Rough figures, taken from calculations and perturbed at random

β-Si3N4, complex of substitutional O on the N site and substitutional B on the Si site by approximate HSE06 (remark: the host may rearrange around O_N(0)) → Eb (positive = bound) for neutral pair from neutral constituents 5.43 eV
AlN, complex of substitutional Hf on the Al site and substitutional Ge on the Al site by approximate HSE06 → Eb (positive = bound) for neutral pair from neutral constituents 1.61 eV
cubic BN, complex of a N vacancy defect and a B vacancy defect by approximate HSE06 → trap level Et − Ev (0/-1) 2.44 eV
α-quartz SiO2 (P3221), interstitial He diffusion, neutral by approximate HSE06 → Em along [0 0 1] 0.55 eV
ordered Hf0.5Zr0.5O2 (Pc), complex of substitutional Si on the Hf site and substitutional La on the Hf site, chemically ordered alloy by approximate HSE06 (remark: the host may rearrange around La_Hf–Si_Hf(+1)) → Eb (positive = bound) for La_Hf (q = 0) + Si_Hf (q = +1) → (La_Hf–Si_Hf) (q = +1) 0.69 eV
α-Al2O3 (R-3c), substitutional Fe on the Al site by approximate HSE06 → trap level Et − Ev (+1/0) 0.51 eV
m-ZrO2, complex of substitutional Ta on the Zr site and substitutional La on the Zr site by approximate HSE06 (remark: the host may rearrange around La_Zr–Ta_Zr(+2); the host may rearrange around La_Zr(+1)) → Eb (positive = bound) for La_Zr (q = +1) + Ta_Zr (q = +1) → (La_Zr–Ta_Zr) (q = +2) 0.03 eV
monoclinic HfO2, substitutional Sr on the Hf site by approximate HSE06 (remark: the host may rearrange around Sr_Hf(0)) → trap level Et − Ev (0/-2) 1.12 eV